Estimates, from a fitted model

compound | ML-estimated C12 [GPa]
AsO (No. 187) is 16.5
DyCo4Cr2Ge6 is 79
Hf3Al is 83
Ca1.98Mg0.02Pd3O8 is 97
Co0.97Cr0.03 is 150
As2CCu2Lu is 63
RbBaF3 is 22.0
MnP2 is 49.2
Rb3TeI7 is 9.1
F is 3.57
Nd0.45Y0.55 is 26.4
PtBr4 is 16.0
Tb2Sb is 48.6
Al0.8Co6.32Mo0.088W0.792 is 166
KYbPtO4 is 53
SrMgPb3C2O12 is 73